Within ML-DFT (r2SCAN), CaBe3Se4 (R3m) is found to have a mean κ_lat at 300 K with no phonon–isotope scattering (r2SCAN phonon BTE) of 8 W m⁻¹ K⁻¹. O7SiTa2 (P21, No. 4) was studied in ML-DFT (r2SCAN), where its mean κ_lat at 300 K with no phonon–isotope scattering (r2SCAN phonon BTE) equals 6 W m⁻¹ K⁻¹. Br12Cl18Pd5Pt5 (P42nm, No. 102) (temp. 300 K) was studied in ML-r²SCAN+rVV10, where its κL (isotopically pure) equals 0.7 W m⁻¹ K⁻¹. SrAl9ZrO15(BO3) (Pmma) (at 300 K) was studied in ML-DFT (r2SCAN), where its κL (isotopically pure) equals 6 W m⁻¹ K⁻¹. K4MgO12U3 (P1, No. 1) (temp. 300 K) was studied in ML-DFT (r2SCAN), where its κL (isotopically pure) equals 1.8 W m⁻¹ K⁻¹. GeO4Ti (C2221, No. 20) (temperature: 300) was studied in ML-DFT (r2SCAN), where its mean κ_lat at 300 K with no phonon–isotope scattering (r2SCAN phonon BTE) equals 5 W m⁻¹ K⁻¹. C14H12N2O3 (P-1) (temperature: 300) was studied in ML-DFT (r2SCAN), where its mean κ_lat at 300 K with no phonon–isotope scattering (r2SCAN phonon BTE) equals 1.6 W m⁻¹ K⁻¹. CsScP2S6 (P-1) was studied in ML-r²SCAN+rVV10, where its mean κ_lat at 300 K with no phonon–isotope scattering (r2SCAN phonon BTE) equals 1.0 W m⁻¹ K⁻¹. Within ML-r²SCAN+rVV10, ThRhSn (F-43m) (at 300 K) is found to have a κL (isotopically pure) of 5 W m⁻¹ K⁻¹. Al2GeMoO9Sn (P21, No. 4) (temp. 300 K) was studied in ML-DFT (r2SCAN), where its κL (isotopically pure) equals 15 W m⁻¹ K⁻¹. Within ML-DFT (r2SCAN), TlClO4 (Pnma) (at 300 K) is found to have a κL (isotopically pure) of 0.6 W m⁻¹ K⁻¹. Cs4Ge2Ni3P8Zn3 (P-1, No. 2) was studied in ML-r²SCAN+rVV10, where its mean κ_lat at 300 K with no phonon–isotope scattering (r2SCAN phonon BTE) equals 1.4 W m⁻¹ K⁻¹.